These calculated values have been blurred a little, so none is exact

At the approximate HSE06 level, W$_{Hf}$ in monoclinic HfO$_{2}$ (remark: some electrons of W_Hf(-3) may be the host's own) shows a (-1/-3) level relative to the valence band maximum of 5.42 eV.